Properties predicted by machine learning for materials that may not exist (not simulated directly).

ML-r2SCAN meta-GGA predicts that monoclinic strontium peroxide (10-1) (C2/c) has an E_vac − E_VBM of 4.83 eV. ML-r2SCAN meta-GGA gives orthorhombic Hg3MgNa3As17 (230) (Pmn21) an E_vac − E_VBM of 4.54 eV. ML-r2SCAN meta-GGA gives the (131) surface of K6PbZnSc4S12 (P2/m) an E_vac − E_VBM of 4.81 eV. ML-r2SCAN meta-GGA gives the (310) surface of Ba16Y4SbAs3Se16 (I4/m) an E_vac − E_VBM of 3.41 eV. ML-r2SCAN meta-GGA predicts that orthorhombic TiCaSrO4 (210) (Pnma) has an E_vac − E_VBM of 5.88 eV. ML-r2SCAN meta-GGA predicts that the (101) surface of LiSi4Ni2As3P4 (C222) has an E_vac − E_VBM of 5.08 eV. ML-r2SCAN meta-GGA gives orthorhombic NbO5As (011) (Pnma) an E_vac − E_VBM of 8.43 eV. ML-r2SCAN meta-GGA gives orthorhombic germanium diarsenide (010) (Pmc21) an E_vac − E_VBM of 5.37 eV.